Surrogate-model predictions for possibly hypothetical materials (not first-principles results):

IrRuPb2O7 [Imma] was studied in ML-r²SCAN, where its absolute spin polarisation at the Fermi level equals 1.3 %.
Within ML-r2SCAN+U, Al4Mn8Ca3O24 [P-1] is found to have an elastic modulus c11 of 277 GPa.
Within ML-r2SCAN+rVV10, the AlBiSr2S5 (130) surface [Cmc21] is found to have a tensile surface stress τ averaged over in-plane directions of 0.10 N/m.
Within ML-r²SCAN, RhGaDy [P-6m2] is found to have a CIELAB lightness L* of 77.2.